Estimated by a model fitted to DFT

Task: estimate the surrogate HSE06 result for the nearest-neighbour pair of In substituting for Zn and one As atom in place of a host O atom in wurtzite ZnO.
Answer: binding energy of the complex formed via As_O(0) + In_Zn(+1) → As_O–In_Zn(+1) 0.15 eV

Q: What does ML-predicted HSE06 give for the Fe-on-In substitution and one Ga atom in place of a host Zn atom side by side in crystalline InGaZnO4, with Ga and Zn ordered in rows (remark: shallow levels aren't counted)?
A: The transition level below conduction band (+2/+1) is 2.97 eV.

Task: estimate the ML-r2SCAN result for Ta migration by the vacancy mechanism in ZnSe (space group F-43m) (zinc-blende, on Zn's site, paired with a vacancy of Zn, charge -1).
Answer: long-range migration barrier 1.76 eV

Q: What does ML-estimated HSE06 give for the nearest-neighbour configuration of substitutional Si on the O site and the K interstitial in anatase TiO2 (space group I41/amd)?
A: The binding energy of the complex formed via Si_O(+4) + K_i(+1) → Si_O–K_i(+5) is -0.21 eV.

Task: estimate the ML-predicted HSE06 result for Ta on Si's site next to Ti on Si's site in hafnon, HfSiO4.
Answer: binding energy (positive if they attract) (Ta_Si(+1) + Ti_Si(-1) → Ta_Si–Ti_Si(0)) 0.59 eV

Q: What does ML-HSE06 give for a Mn atom occupying a Hf site beside a Ge atom occupying a Zr site in HfZrO4 (space group Pc) (an ordered alloy)?
A: The binding energy (positive if they attract) (Ge_Zr(+1) + Mn_Hf(+1) → Ge_Zr–Mn_Hf(+2)) is 0.19 eV.

Q: What does ML-HSE06 hybrid DFT give for substitutional As adjacent to an interstitial vanadium atom in C (space group Fd-3m, no. 227)?
A: The E_bind for As_C (q = 0) + vanadium_i (q = -1) ⇌ (As_C-vanadium_i) (q = -1) (> 0 is attractive) is 2.94 eV.

Q: What does ML-HSE06 give for H at an interstitial site paired with Re occupying one Al site at nearest-neighbour distance in zinc-blende AlAs?
A: The binding energy for Re_Al(+1) + H_i(+1) → Re_Al–H_i(+2) is -0.07 eV.

Q: What does ML-estimated HSE06 give for In on Ge's site next to Sr on Ge's site in quartz-type GeO2 (remark: shallow levels aren't counted)?
A: The thermodynamic +1/0 level above the valence band is 1.28 eV.

Task: estimate the ML-estimated HSE06 result for a complex of the Si_Hf substitutional defect and K at an interstitial site at nearest-neighbour separation in m-HfO2 (remark: shallow levels aren't counted).
Answer: ε(0/-1) above the valence band maximum 4.69 eV

Q: What does ML-HSE06 give for a single Co interstitial and N occupying one O site on neighbouring sites in monoclinic ZrO2 (space group P21/c)?
A: The binding energy (positive if they attract) (N_O(+5) + Co_i(+3) → N_O–Co_i(+8)) is -2.01 eV.

Task: estimate the ML-estimated HSE06 result for an extra, interstitial copper atom beside iron in place of one yttrium atom in bixbyite Y2O3.
Answer: binding energy (positive if they attract) (Fermi level at the conduction band's bottom) 0.43 eV